Machine-learning estimates for known or invented materials:

tetragonal Hf2Si (101) contact to orthorhombic BiF3 (010) by ML-r2SCAN+rVV10 with HSE06 band edges (remark: this method failed a lab check) => Schottky barrier to the conduction band 1.6 eV
ordered Hf0.5Zr0.5Pd2Al (P-6m2), (0001)-oriented surface by ML-RPBE => energy of oxygen adsorption with the revised Perdew–Burke–Ernzerhof (RPBE) functional -2.2 eV
Sr3Ce2PuN6 (C2/m), (31-1) surface by ML-r2SCAN => specific surface energy 0.8 J/m²
B6TaV2 (P6/mmm) by ML-r2SCAN => shear modulus μ 237 GPa
VCoSi/BP (110) Schottky junction by ML-r2SCAN with HSE06 band edges (remark: this method failed a lab check) => Schottky barrier to the conduction band 1.3 eV
β-In0.25Al0.75GaO3/β-Ga0.5Al1.5O3 on β-Ga2O3(001) by an ML model of a dielectric-dependent hybrid+SOC (remark: this method failed a lab check) => conduction band offset of β-Al1.5Ga0.5O3 with respect to β-Al0.75In0.25GaO3 0.8 eV
Ag(111) on MoO3(100) (molybdite structure) by ML-r2SCAN+rVV10 (remark: this method failed a lab check) => work of interfacial separation per unit area 0.7 J/m²
HgO7P2Pd (Imma), Pd_Hg defect by ML-r2SCAN with HSE06 band edges (remark: further charges may be stable) => transition level ε(−/0) measured from the VBM 1.6 eV